(001)-oriented terbium metaborate surface (Pbcn) by ML-RPBE -> hydrogen adsorption energy calculated with the RPBE functional 1.88 eV
Sn(100) on Li$_{2}$SiO$_{3}$(100) by ML-r²SCAN+rVV10 with HSE06 band edges -> n-type barrier height 3.72 eV
crystalline Pt$_{3}$AlN$_{4}$ deposited on HfO$_{2}$ by ML-r2SCAN (remark: a learned potential made the glass) -> work of separation W$_{sep}$ without relaxation 2.20 J m-2
SrInSc$_{4}$C$_{2}$ (P-6m2) by ML-r2SCAN -> incompressibility 66 GPa
zinc monoxide (P6$_{3}$mc), Zn-site Ag (AgZn) by ML-PBE0 (remark: further charges may be stable) -> E(+/0) - E$_{VBM}$ 0.48 eV
(010)-oriented ZnMnTiP$_{3}$O$_{12}$ surface (Cc) by ML-r²SCAN+U -> surface energy γ 0.89 J m-2
CoSn$_{2}$ contact on CdSe(0001) by ML-r2SCAN -> interfacial energy per unit area (γ$_{int}$) 0.31 J m-2
TcO$_{3}$F bilayer by ML-r²SCAN+rVV10 (remark: this method failed a lab check) -> ideal work of separation 0.277 J m-2
ordered Ge$_{0.875}$Si$_{0.125}$O$_{2}$ (P2), Ge-site Mg (MgGe), under the most favorable growth conditions for the defect by ML-r²SCAN with HSE06 band edges (remark: further charges may be stable) -> formation energy with the Fermi level at midgap 3.14 eV
CsLiTlAgF6 (F-43m) by ML-r²SCAN, quasi-harmonic to first order -> mean linear thermal expansion coefficient at 300 K from r2SCAN 30.9 ppm/K
(010)-oriented Ba$_{2}$AsO$_{3}$N surface (Pnma), from the bulk band edges by ML-r2SCAN -> ionisation energy 5.03 eV
crystalline AgPt deposited on Al$_{2}$O$_{3}$, interfacial oxygen 4.5 nm⁻² by ML-r2SCAN (remark: a learned potential made the glass; this method failed a lab check) -> EWF 6.22 eV
(0001)-oriented Nb$_{3}$YS$_{6}$ surface (P6$_{3}$22) by ML-RPBE -> nitrogen adsorption energy calculated with the RPBE functional 1.01 eV
(112)-oriented calcium magnesium silicide surface (Pnma) by ML-PBEsol -> surface energy γ 1.00 J m-2
Nb$_{8}$Gd$_{7}$LaO$_{32}$ (C2) by ML-HSE06 -> estimated band gap 5.33 eV
Pb$_{3}$AsO$_{4}$Br$_{3}$ (R3m) by ML-r²SCAN+rVV10 -> average electron effective mass 0.88 mₑ